Surrogate-model predictions

I4/mmm SrGa4(112) on Pm-3m BaZrO3(100) by estimated r2SCAN+rVV10 (remark: this method failed a lab check: work of separation) → ideal work of separation 1.1 J/m^2
platinum monogermanide (001)/magnesium ditelluride (100) by estimated r2SCAN+rVV10 (remark: this method failed a lab check: work of separation) → ideal work of separation 0.83 J/m^2
Ca2ZnN2(001)/zinc metavanadate (10-1) by estimated r2SCAN+rVV10 → ideal work of separation 0.93 J/m^2
P4132 Mo3Al2C(110) on Pm-3m CsPbF3(110) by estimated r2SCAN+rVV10 (remark: this method failed a lab check: work of separation) → ideal work of separation 1.16 J/m^2
erbium(0001)/strontium orthovanadate (01-12) by estimated r2SCAN+rVV10 (remark: this method failed a lab check: work of separation) → ideal work of separation 1.62 J/m^2
platinum diselenide (0001)/LaMg2(111) by estimated r2SCAN+rVV10 → ideal work of separation 2.01 J/m^2
tantalum dioxide (100)/Mo5Ge3(101) by estimated r2SCAN+rVV10 → ideal work of separation 2.09 J/m^2
niobium diarsenide (001)/Hf5Te4(110) by estimated r2SCAN+rVV10 → ideal work of separation 1.62 J/m^2
sodium nitrate (0001)/tin diselenide (0001) by estimated r2SCAN+rVV10 → ideal work of separation 0.15 J/m^2
Pn-3m Cu2O(110) on Fm-3m Mg2Sn(111) by estimated r2SCAN+rVV10 → ideal work of separation 1.92 J/m^2
yttrium(0001) on top of fluorite-structured lead fluoride (111) by estimated r2SCAN+rVV10 (remark: this method failed a lab check: a work of adhesion's change between two substrates) → ideal work of separation 2.69 J/m^2
LiTl(100)/palladium monosilicide (011) by estimated r2SCAN+rVV10 → ideal work of separation 1.85 J/m^2